{"compound": "ZnFe2O4", "space_group": "Fd-3m", "system": "Zn_i diffusion, ion charge: 2, path: the easiest", "method": "ML-r2SCAN on a learned potential's paths", "diffusion barrier [eV]": 0.37}
{"compound": "Ca5GeS6", "space_group": "C2/m", "method": "ML-r2SCAN+rVV10", "remark": "without LO-TO splitting", "ω_max(Γ) [1/cm]": 287}